Estimated by a model fitted to DFT

ferroelectric orthorhombic hafnium oxide, (Li$_{i}$ + K$_{i}$) complex by ML-predicted HSE06 (remark: shallow levels aren't counted) -> transition level ε(0/-2) measured from the VBM 5.75 eV